{"formula": "a-Bi0.64Ge0.25Te0.11O1.68", "xc": "ML-r2SCAN+rVV10", "remark": "a learned potential made the glass", "volumetric mass density [g/cm^3]": 7.33}
{"formula": "crystalline WZrN2 electrode on ZrO2", "xc": "ML-DFT-r2SCAN", "remark": "a learned potential made the glass; this method failed a lab check", "WF_eff [eV]": 4.16}
{"formula": "Sr6TiO8", "sg": "Fm-3m", "case": "Li on Sr's site, in the growth that favours it most", "xc": "ML-r2SCAN with HSE06 band edges", "remark": "further charges may be stable", "formation energy for EF in the middle of the band gap [eV]": 0.03}
{"formula": "C18H30I2O2P2PtSe2", "sg": "P-1", "xc": "ML-r2SCAN+rVV10", "average electron effective mass [mₑ]": 5.0}
{"formula": "crystalline Al3Co electrode on ZrO2", "xc": "ML-DFT-r2SCAN", "remark": "a learned potential made the glass", "work of adhesion Wad for rigid separation [J/m²]": 2.11}
{"formula": "Lu2Zr2O7", "sg": "Fd-3m", "case": "(311) face", "xc": "ML-DFT-r2SCAN", "surface energy [J/m²]": 1.38}
{"formula": "MgGa7Co6Pt2", "sg": "P3", "xc": "ML-revTPSS", "ΔHf [eV atom⁻¹]": -0.33}
{"formula": "Ti2NbMn3", "sg": "P4/mmm", "xc": "ML-DFT-r2SCAN", "bulk modulus B [GPa]": 139}
{"formula": "Os(0001) on Y2SiO5(001) (X2 oxyorthosilicate structure)", "xc": "ML-r2SCAN+rVV10", "remark": "this method failed a lab check", "W_sep [J/m²]": 1.11}
{"formula": "LiSr2BiO", "sg": "P4/mmm", "case": "(101) face", "xc": "ML-r2SCAN+rVV10", "ionization energy [eV]": 2.72}
{"formula": "Mg5Se4S", "sg": "Immm", "case": "Br on Se's site", "xc": "ML-DFT-HSE06", "remark": "further charges may be stable", "(+/0) donor level above the valence band [eV]": 2.72}
{"formula": "Pb (001) on top of CaSnO3 (001)", "xc": "ML-r2SCAN+rVV10 with HSE06 band edges", "electron injection barrier [eV]": 0.67}
{"formula": "SeMoF6", "sg": "Cc", "xc": "ML-r2SCAN+U", "average electron effective mass [mₑ]": 9.9}
{"formula": "SrIrF6", "sg": "Fm-3m", "xc": "ML-DFT-r2SCAN", "average electron effective mass [mₑ]": 11.3}
{"formula": "a-S0.35As0.28Sn0.2P0.17", "xc": "ML-r2SCAN with HSE06's shift", "remark": "a learned potential made the glass; this method failed a lab check", "predicted optical band gap (Tauc) [eV]": 0.91}
{"formula": "β-Al0.5In0.25Ga1.25O3/β-Al1.5Ga0.5O3 interface grown on β-Al0.25In0.25Ga1.5O3(010)", "xc": "an ML model of a dielectric-dependent hybrid with spin–orbit coupling", "remark": "this method failed a lab check", "valence band offset (first layer relative to the second layer) [eV]": 0.23}